Estimated by a model fitted to DFT

| crystal | space group | case | method | result |
|---|---|---|---|---|
| β-N4Si3 | P63/m, no. 176 | Te–As complex (Te_N–As_Si) | ML-estimated HSE06 | binding energy E_b (E_F at the CBM, > 0 is attractive) 1.24 eV |
| InGaZnO4 | P2/m | La on In's site next to Si on Ga's site, an ordered alloy | ML-estimated HSE06 | binding energy E_b ((La_In-Si_Ga)^1+ from La_In^0 + Si_Ga^1+, > 0 is attractive) 0.14 eV |
| Si-I | - | Zn–Sb complex (Zn_Si–Sb_Si) | ML-HSE06 | binding energy E_b (E_F at the VBM, > 0 is attractive) 0.54 eV |
| rhombohedral LaAlO3 | R-3c | Cu on Al's site next to F on O's site | surrogate HSE06 | binding energy E_b ((Cu_Al-F_O)^2+ from Cu_Al^1+ + F_O^1+, > 0 is attractive) 0.16 eV |
| monoclinic Ga2O3 | - | N–Al complex (N_O–Al_Ga) | ML-estimated HSE06 | binding energy E_b (neutral defects, > 0 is attractive) -0.21 eV |
| α-quartz O2Si | P3221, no. 154 | Na–Li complex (Na_i–Li_Si) | estimated HSE06 | binding energy E_b ((Li_Si-Na_i)^0 from Li_Si^1- + Na_i^1+, > 0 is attractive) 2.26 eV |
| zircon-type HfO4Si | - | Si–Sc complex (Si_Hf–Sc_Si) | estimated HSE06 | binding energy E_b ((Sc_Si-Si_Hf)^1+ from Sc_Si^0 + Si_Hf^1+, > 0 is attractive) 1.44 eV |
| α-Al2O3 | R-3c | C on O's site next to interstitial N | estimated HSE06 | binding energy E_b ((C_O-N_i)^3- from C_O^2- + N_i^1-, > 0 is attractive) -0.17 eV |
| monoclinic O2Zr | P21/c, no. 14 | W–Ge complex (W_Zr–Ge_Zr) | surrogate HSE06 | binding energy E_b ((Ge_Zr-W_Zr)^2+ from Ge_Zr^0 + W_Zr^2+, > 0 is attractive) 0.47 eV |
| baddeleyite-type HfO2 | - | N–Se complex (N_i–Se_O) | estimated HSE06 | binding energy E_b ((Se_O-N_i)^4+ from Se_O^2+ + N_i^2+, > 0 is attractive) -0.21 eV |
| B1 MgO | - | Ti–C complex (Ti_Mg–C_O) | estimated HSE06 | binding energy E_b ((C_O-Ti_Mg)^6+ from C_O^4+ + Ti_Mg^2+, > 0 is attractive) -2.58 eV |
| 4H-SiC | P63mc | Ga on Si's site next to interstitial Li | surrogate HSE06 | binding energy E_b (E_F at midgap, > 0 is attractive) 0.78 eV |
| wurtzite GaN | - | vacancy–As complex (V_Ga–As_Ga) | surrogate HSE06 | binding energy E_b ((As_Ga-V_Ga)^2+ from As_Ga^2+ + V_Ga^0, > 0 is attractive) 0.75 eV |
| zinc-blende GaP | - | Na–Cd complex (Na_i–Cd_Ga) | ML-predicted HSE06 | binding energy E_b (E_F at midgap, > 0 is attractive) 0.51 eV |
| h-BN | P63/mmc, no. 194 | F–C complex (F_N–C_N) | ML-HSE06 | binding energy E_b (neutral defects, > 0 is attractive) 2.53 eV |
| cubic O3Y2 | Ia-3, no. 206 | Na–Be complex (Na_i–Be_Y) | ML-predicted HSE06 | binding energy E_b ((Be_Y-Na_i)^2+ from Be_Y^1+ + Na_i^1+, > 0 is attractive) 0.57 eV |
| cubic In2O3 | - | vacancy–Mn complex (V_In–Mn_In) | ML-estimated HSE06 | binding energy E_b ((Mn_In-V_In)^2+ from Mn_In^1+ + V_In^1+, > 0 is attractive) 0.54 eV |
| cubic CaF2 | - | N–Cl complex (N_F–Cl_F) | ML-predicted HSE06 | binding energy E_b (neutral defects, > 0 is attractive) 1.22 eV |
| zinc-blende Si0.5Ge0.5 | - | H–Bi complex (H_i–Bi_Si), ordered alloy phase | ML-HSE06 | binding energy E_b ((Bi_Si-H_i)^2+ from Bi_Si^1+ + H_i^1+, > 0 is attractive) -0.23 eV |
| cubic SZn | - | Si–O complex (Si_S–O_S) | ML-predicted HSE06 | binding energy E_b ((O_S-Si_S)^0 from O_S^0 + Si_S^0, > 0 is attractive) 0.35 eV |
| zinc-blende AlAs | F-43m, no. 216 | Li–Fe complex (Li_i–Fe_Al) | surrogate HSE06 | binding energy E_b (neutral defects, > 0 is attractive) 1.71 eV |
| ZrSiO4 | I41/amd | As on Zr's site next to a vacancy of Si | estimated HSE06 | binding energy E_b (neutral defects, > 0 is attractive) 2.99 eV |
| ZB AsGa | - | Na–Na complex (Na_i–Na_Ga) | ML-HSE06 | binding energy E_b ((Na_Ga-Na_i)^0 from Na_Ga^1- + Na_i^1+, > 0 is attractive) 0.66 eV |
| diamond-cubic Ge | Fd-3m, no. 227 | O–S complex (O_i–S_Ge) | ML-HSE06 | binding energy E_b (E_F at midgap, > 0 is attractive) 0.55 eV |
| cubic InP | F-43m, no. 216 | Cr–W complex (Cr_i–W_In) | surrogate HSE06 | binding energy E_b ((W_In-Cr_i)^0 from W_In^0 + Cr_i^0, > 0 is attractive) 0.79 eV |
| tetragonal SrTiO3 | I4/mcm | Zn on Ti's site next to a vacancy of O | surrogate HSE06 | binding energy E_b (E_F at midgap, > 0 is attractive) 0.45 eV |
| monoclinic ordered Hf0.5Zr0.5O2 | Pc, no. 7 | vacancy–Cu complex (V_Hf–Cu_Hf), ordered alloy phase | ML-HSE06 | binding energy E_b ((Cu_Hf-V_Hf)^1- from Cu_Hf^1- + V_Hf^0, > 0 is attractive) 1.26 eV |
| Cu2O | Pn-3m | Ge on Cu's site next to interstitial Fe | estimated HSE06 | binding energy E_b (neutral defects, > 0 is attractive) 0.74 eV |
| zinc-blende GaSb | - | F–Sb complex (F_i–Sb_Ga) | estimated HSE06 | binding energy E_b (neutral defects, > 0 is attractive) 1.05 eV |
| rutile O2Sn | P42/mnm, no. 136 | W–Nb complex (W_Sn–Nb_Sn) | surrogate HSE06 | binding energy E_b ((Nb_Sn-W_Sn)^1+ from Nb_Sn^1+ + W_Sn^0, > 0 is attractive) 0.22 eV |
| tetragonal OSn | - | Mn–Al complex (Mn_i–Al_Sn) | ML-HSE06 | binding energy E_b ((Al_Sn-Mn_i)^1+ from Al_Sn^1- + Mn_i^2+, > 0 is attractive) 1.12 eV |
| 2H-MoS2 | P63/mmc, no. 194 | N–La complex (N_i–La_Mo) | surrogate HSE06 | binding energy E_b ((La_Mo-N_i)^1+ from La_Mo^0 + N_i^1+, > 0 is attractive) 0.87 eV |